HgBiP<sub>5</sub> (mercury bismuth phosphide) in Aem2, native Bi interstitial (Bi<sub>i</sub>), under the most favorable growth conditions for the defect | ML-r2SCAN+rVV10 with HSE06 band edges (remark: further charges may be stable) | formation energy with the Fermi level at midgap: 2.0 eV
In<sub>2</sub>O<sub>3</sub> (indium oxide) in Ia-3, S at the O position (SO), under the most favorable growth conditions for the defect | ML-r2SCAN with HSE06 band edges (remark: further charges may be stable) | formation energy with the Fermi level at midgap: 1.7 eV